# Learned estimates of DFT results for known or invented materials (not first-principles results)

NaZrHf2B4 (Imma, #74) by ML-r2SCAN => electronic density of states N(EF) with SO coupling 0.337 per eV per atom